Predictions of a model fitted to DFT.

[ML-r2SCAN] Y3Si6N11 (space group P4bm): reflectance below the gap = 0.140
[ML-r2SCAN+U and HSE06] Ti2Li3O8 (space group P-1): reflectance below the gap = 0.082
[ML-r2SCAN] ordered K0.25Na0.75Sb (space group P2_1/m, #11): reflectance below the gap = 0.276
[ML-HSE06] Ca3Sc2N4 (space group P212121): reflectance below the gap = 0.156